Surrogate-model predictions

When trigonal NiTe₂ (0001) on top of rhombohedral GeTe (112̄0) is calculated with surrogate r²SCAN+rVV10 (remark: this method failed a lab check: work of separation), the W_sep is 0.42 J m-2.

When Cmce LaOS(201) on Fm-3m CaSe(100) is calculated with surrogate r²SCAN+rVV10, the W_sep is 0.74 J m-2.

We ran surrogate r²SCAN+rVV10 on L12 NbIr₃ (111) on top of tetragonal Hf₂Ge (112) and found that its W_sep is 4.58 J m-2.

We ran surrogate r²SCAN+rVV10 on I-43m Ca4Al6O13(100) on I-4m2 KGa3(112) and found that its W_sep is 0.81 J m-2.

We ran surrogate r²SCAN+rVV10 on CuPd(110) on W2C(101) (ζ-Fe2N structure) (remark: this method has passed no lab check, and failed one on pairs that react) and found that its W_sep is 3.73 J m-2.

When cubic CdS (110) on top of pyrochlore Ca₂Nb₂O₇ (110) is calculated with surrogate r²SCAN+rVV10, the W_sep is 0.41 J m-2.

We ran surrogate r²SCAN+rVV10 on Fm-3m ScB12(111) on Fd-3m LaMg2(111) and found that its W_sep is 4.59 J m-2.

When F-43m HfPdSn(110) on I-42d AgAlTe2(110) is calculated with surrogate r²SCAN+rVV10, the W_sep is 1.81 J m-2.

We ran surrogate r²SCAN+rVV10 on tetragonal Ga₂AsP (001) [zincblende (100)] on top of TiO₂ (112) (I4₁/amd) and found that its W_sep is 0.71 J m-2.

When monoclinic CaGa₄O₇ (100) on top of cubic CrN (100) is calculated with surrogate r²SCAN+rVV10, the W_sep is 2.55 J m-2.

When L12 CuAu₃ (100) on top of CsCl-type PrHg (110) is calculated with surrogate r²SCAN+rVV10, the W_sep is 2.58 J m-2.

We ran surrogate r²SCAN+rVV10 on CsCl-type ThTe (100) on top of tetragonal InGaSb₂ (001) [zincblende (100)] (remark: this method failed a lab check: work of separation) and found that its W_sep is 2.51 J m-2.

We ran surrogate r²SCAN+rVV10 on tetragonal FeNi (001) on top of face-centered cubic Ag (111) and found that its W_sep is 2.75 J m-2.

When tetragonal Hf₅Te₄ (110) on top of rhombohedral Ni₃C (112̄3) is calculated with surrogate r²SCAN+rVV10, the W_sep is 2.36 J m-2.

When γ′-Cu₃Al (001) on top of A15 Nb₃Au (100) is calculated with surrogate r²SCAN+rVV10, the W_sep is 3.51 J m-2.

We ran surrogate r²SCAN+rVV10 on hexagonal YCu₅ (101̄0) on top of tetragonal NbAs (103) and found that its W_sep is 2.46 J m-2.

We ran surrogate r²SCAN+rVV10 on hexagonal Ru (101̄0) on top of tetragonal AgGaSe₂ (110) (remark: this method failed a lab check: work of separation) and found that its W_sep is 2.47 J m-2.

When cubic NbC (100) on top of cubic RuSi (100) is calculated with surrogate r²SCAN+rVV10 (remark: this method failed a lab check: work of separation), the W_sep is 2.43 J m-2.

We ran surrogate r²SCAN+rVV10 on antifluorite Rh₂P (100) on top of trigonal BaMg₂As₂ (0001) (remark: this method failed a lab check: work of separation) and found that its W_sep is 2.32 J m-2.

We ran surrogate r²SCAN+rVV10 on P63mc CdSe(10-10) on Fm-3m Li2Te(110) and found that its W_sep is 0.41 J m-2.

When Fm-3m Pt(100) on P63/mmc TaS2(0001) is calculated with surrogate r²SCAN+rVV10, the W_sep is 2.09 J m-2.

We ran surrogate r²SCAN+rVV10 on cubic CaF₂ (110) on top of rhombohedral SbI₃ (011̄2) and found that its W_sep is 0.26 J m-2.

We ran surrogate r²SCAN+rVV10 on fcc Au (100) on top of rhombohedral BaTiO₃ (112̄0) (remark: this method failed a lab check: work of separation) and found that its W_sep is 0.82 J m-2.

We ran surrogate r²SCAN+rVV10 on cubic SrSe (100) on top of rock-salt CdO (100) and found that its W_sep is 0.71 J m-2.

When Pm-3m FeCo(110) on P63/mmc Ru(0001) is calculated with surrogate r²SCAN+rVV10, the W_sep is 5.29 J m-2.

When P213 PdGa(110) on P-6m2 LiPd(10-10) is calculated with surrogate r²SCAN+rVV10, the W_sep is 3.13 J m-2.

We ran surrogate r²SCAN+rVV10 on cubic HfW₂ (100) on top of tetragonal Mn₂Au (001) and found that its W_sep is 4.51 J m-2.

When Im-3m W(110) on Pnma Cr3C(010) is calculated with surrogate r²SCAN+rVV10, the W_sep is 6.23 J m-2.

When cubic K₂PtCl₆ (100) on top of tetragonal MnF₂ (110) is calculated with surrogate r²SCAN+rVV10, the W_sep is 0.32 J m-2.

When hexagonal Ti₃Se₄ (112̄0) on top of tetragonal CrO₂ (101) is calculated with surrogate r²SCAN+rVV10, the W_sep is 1.23 J m-2.

When cubic FeNi₃ (100) on top of rhombohedral Bi (011̄5) is calculated with surrogate r²SCAN+rVV10, the W_sep is 2.17 J m-2.

When R-3m RbNdO2(10-14) on F-43m AlSb(110) is calculated with surrogate r²SCAN+rVV10, the W_sep is 0.65 J m-2.